Formula & Space group & Method & Result \\
\hline
PbFCl-type FNdS & - & ML-r2SCAN shifted to the HSE06 gap & efficiency of an ideal solar cell 0.5 μm thick by direct absorption 9 % \\
H9NdNiRuSr3 & P-1, #2 & ML-r2SCAN shifted to the HSE06 gap & refractive index at 589 nm 2.9 \\
AsNi5V2 & Pmm2, #25 & ML-r2SCAN & interband ε2 (5 eV) 8.0 \\
As2LaSc & P4/mmm, #123 & ML-r2SCAN & interband ε2 (3 eV) 11 \\
CsNb5Br6O8 & P1 & ML-r2SCAN+rVV10 and r2SCAN & hole Frohlich coupling 5 \\
MoMnFe2O6 & R3 & ML-r2SCAN+U and HSE06 & largest shear thickness coupling k2 4 % \\
AsRu4Se4V3 & P4/nmm, #129 & ML-r2SCAN+rVV10 & elastic constant (C13) 26 GPa \\
CCr3 & C2221, #20 & ML-r2SCAN & elastic constant (C13) 75 GPa \\